Approximate values: calculated results with some random noise added.

The approximate HSE06 data give the metastable charge-state transition level (+4/+3) under the CBM for a nearest-neighbor V(O)–V(O) pair in α-quartz GeO2 (P3121) (remark: v_O–v_O(+4) may not be converged) as about 2.3 eV.
The metastable charge-state transition level (+5/+4) under the CBM that approximate HSE06 assigns to C on O's site next to Ti on Zr's site in monoclinic ZrO2 (P21/c) is about 3.48 eV.
Approximate HSE06 + SOC predicts the CBO (second layer relative to the first layer) for the InxGa1−xSb (x = 0.1875)/InxAl1−xAs (x = 0.9375) heterojunction, (001) orientation, at the in-plane lattice constant of GaSb to be -0.74 eV.
In the case of the point defect V(N) in GaN, the metastable charge-state transition level (+2/+1) under the CBM from approximate HSE06 is about 2.71 eV.
Our approximate HSE06 estimate of the highest saddle-point energy for solute jumps for the C–vacancy pair moving on the N sublattice in AlN (charge state 0) is 4.45 eV.
Q: What is the approximate r2SCAN (VASP, relaxed, spin orbit: False) segregation energy relative to the bulk for tin incorporated in the film on the silicon site surrounded by 6 zirconium and 3 silicon atoms (site 3) in sample 2 of silicon contacted with amorphous Zr0.50Si0.50? A: -0.09 eV.
If you need the lowest calculated energy vs. the NN pair (charge -2, separation 4.94 Å) for a nearest-neighbor K(Sn)–K(Sn) pair in alpha-SnO, approximate r2SCAN gives about -0.1 eV.
System: interstitial F diffusion in bulk 2H-MoS2 (P63/mmc, charge state -1) (remark: r2SCAN's barrier changed by -0.11 eV from the smaller supercell to the larger, so it may not be converged in the cell's size); functional: approximate HSE06; ΔEm for migration in the (0 0 1) plane: 1.54 eV.
Approximate r2SCAN unrelaxed W_sep for the interface between Sb and amorphous Al2O3 (remark: a learned potential made the glass): about 0.20 J/m2.
According to approximate HSE06 + SOC, the change in electron barrier height (ΔΦB,n) for Sb for Si in plane 5 (site 1, with 4 Si as neighbours) at a contact of amorphous Mo0.33Si0.67 on Si, sample 2 equals about -1.21 eV.
Density functional theory with approximate HSE06 puts the metastable charge-state transition level (0/-1) under the CBM for a nearest-neighbor Si(Hf)–Si(Hf) pair in HfO2 (Pca21) at about 0.8 eV.
Approximate r2SCAN | a nearest-neighbor Ga(Al)–Mg(Al) pair in alpha-Al2O3 (R-3c) (remark: some electrons of Ga_Al–Mg_Al(-3) may be the host's own; some electrons of Ga_Al(-2) may be the host's own) | pairing energy for (Ga(Al)-Mg(Al))⁻³ formed from Ga(Al)⁻² + Mg(Al)⁻¹ (> 0 is attractive) | -0.67 eV
Approximate PBE0 | a nearest-neighbor Ti(Hf)–V(Hf) pair in HfSiO4 (I41/amd) (remark: the host may rearrange around Ti_Hf–v_Hf(+2); the host may rearrange around v_Hf(+2)) | pairing energy for (Ti(Hf)-V(Hf))⁺² formed from Ti(Hf)⁰ + V(Hf)⁺² (> 0 is attractive) | about 0.79 eV
At the approximate HSE06 level, the charge-state transition level (+3/+1) referenced to the VBM for a nearest-neighbor F(N)–O(N) pair in GaN is about 2.1 eV.
For reference, the approximate r2SCAN segregation energy at the most favorable site for Na in Ru at 800 K is about -1.2 eV.
The approximate r2SCAN+rVV10 with HSE06 band edges prediction for the CBO (film relative to the substrate) of R-3m LaCuO2(01-12) on P-4m2 AlGaAs2(001) [zincblende (100)] is 0.27 eV.
The approximate HSE06 result for the barrier to long-range migration in three dimensions of La migration by the interstitial mechanism in GeO2 (P42/mnm, rutile, charge +3) (remark: r2SCAN's barrier changed by -0.31 eV from the smaller supercell to the larger, so it may not be converged in the cell's size; In r2SCAN a form with the displaced host atom further from the guest, or the host further rearranged, lies up to 0.1 eV below the lowest compact form) is about 2.7 eV.
For interstitial Na at the Si0.5Ge0.5/Si(001) interface (impurity sheet density 1.69×10¹⁴ cm⁻²) (remark: the alloy is an ordered stand-in), the approximate HSE06 partitioning energy (bulk Si0.5Ge0.5 minus bulk Si) is -0.21 eV.
